Calculated results with some random noise added

{"formula": "InGaZnO4", "sg": "P2/m", "case": "Zn on the Ga site, an ordered alloy", "xc": "approximate HSE06", "distance of the 0/-1 level below the conduction band [eV]": 2.55}
{"formula": "m-ZrO2", "case": "C_O-Ca_Zr complex", "xc": "approximate HSE06", "transition level below conduction band (-1/-2) [eV]": 1.77}
{"formula": "ferroelectric orthorhombic HfO2", "case": "Ta-on-Hf substitution adjacent to C at a site normally held by O", "xc": "approximate HSE06", "distance of the +3/-1 level below the conduction band [eV]": 3.38}
{"formula": "cubic BN", "case": "magnesium at a boron site next to a hydrogen interstitial", "xc": "approximate HSE06", "depth of the +1/0 level below the CBM [eV]": 5.67}